Machine-learning estimates, not calculations

Sn migration by the interstitial mechanism in SiC (space group F-43m) (3C, charge +1) was studied in ML-estimated r²SCAN, where its migration barrier equals 3.27 eV.
Diffusion of interstitial Ge in monoclinic ZrO2 (space group No. 14) (+2 charge state) was studied in surrogate r²SCAN, where its migration barrier equals 2.91 eV.
Diffusion of interstitial Sb in θ-Al2O3 (space group No. 12) (+3 charge state) was studied in ML-r²SCAN, where its migration barrier equals 1.49 eV.
Diffusion of the N_{O}-V_{O} complex in rhombohedral TaLiO3 (space group No. 161) (-1 charge state) was studied in ML-r²SCAN, where its migration barrier equals 3.36 eV.
Mo migration by the interstitial mechanism in Cu2O (space group Pn-3m) (cuprite, charge +1) was studied in estimated r²SCAN, where its migration barrier equals 0.68 eV.